Machine-learning estimates for real and hypothetical materials (not simulated directly).

[ML-r2SCAN] beryllium in tungsten at 450 K: free energy of segregation to grain boundaries = -1.85 eV
[ML-r2SCAN] Co2Al4O9 in P-3c1, #165: mean electron effective mass = 5.0 m_e
[ML-r2SCAN+rVV10 with HSE06 band edges] triclinic HfZrO4 (001) [baddeleyite (001)] with an orthorhombic LaRhO3 (001) overlayer: valence offset (film less substrate) = 1.55 eV
[ML-RPBE] (100)-oriented MgCu4Sn-type YMgNi4 surface: adsorption energy of O by RPBE = -1.14 eV
[ML-r2SCAN] AgB in P63/mmc, (10-10) surface: work function = 4.51 eV
[ML-r2SCAN with HSE06 band edges] Cu2HgSiSe3S in Cm, P on Si's site (remark: further charges may be stable): transition level above valence band (+1/0) = 1.07 eV
[ML-HSE06] Ge2CO6 in C2: predicted band gap = 5.90 eV
[ML-r2SCAN] Co0.56Hf0.25Si0.05B0.14 amorphous alloy (remark: a learned potential made the glass): formation energy = -0.22 eV/atom
[ML-r2SCAN] (041)-oriented ordered TaNb4Si0.75Ge2.25 surface in Cmmm, #65: surface energy = 2.19 J/m2
[ML-r2SCAN with HSE06 band edges] GaN (10-10) contacted by Hf4CuSi4 (remark: this method failed a lab check): electron barrier = 0.63 eV
[ML-r2SCAN] (001)-oriented YVO4 surface in P2_1/c, #14, from the bulk band edges: ionization energy = 8.12 eV
[ML-r2SCAN+rVV10] KPb5Hg12 in C2/m: predicted band gap = 0.00 eV
[ML-r2SCAN+rVV10 with HSE06 band edges] Pm-3n Nb3Sn(100) on Pna21 BeSiN2(100) (remark: this method failed a lab check): electron barrier = 3.29 eV
[ML-r2SCAN+rVV10] a-Ge0.36Nb0.34Zr0.27Si0.03O2.17 (remark: a learned potential made the glass): formation energy = -2.65 eV/atom
[ML-r2SCAN+rVV10] bilayer Nb3CoTe8 (remark: this method failed a lab check): work of separation = 0.366 J/m²
[ML-r2SCAN+rVV10] PrHgS3 in P2_1/c, #14: bulk modulus = 50.7 GPa
[ML-r2SCAN] ordered Mg0.5Zn0.5Zr0.5Ti0.5 in F-43m, #216: plasma frequency = 1.68 eV
[ML-r2SCAN+rVV10] C12H18N2Zn in P-1: mean electron effective mass = 5.8 m_e
[ML-r2SCAN] Al2Ga in P-62c, #190, neutral Al vacancy (V_Al), Al-rich: formation energy = 0.09 eV
[ML-r2SCAN] a-W0.16B0.48C0.36 (remark: a learned potential made the glass): density = 8.06 g/cm³
[ML-r2SCAN+rVV10] P in Cmce, #64, isolated Si solute atom: heat of solution from its element = 0.72 eV
[ML-r2SCAN] magnesium in tungsten at 600 K: free energy of segregation to grain boundaries = -0.77 eV
[ML-r2SCAN+rVV10] amorphous Ta75Nb16La9 oxide (remark: a learned potential made the glass): formation energy = -3.07 eV/atom
[an ML model of the study of a defect (r2SCAN+rVV10, against HSE06's band edges)] ordered Sb2Se2.25Te0.75 in P-1, #2, Sb-site As (As_Sb) (remark: further charges may be stable): defect's formation energy in mid-gap, under the growth that favours it = 0.08 eV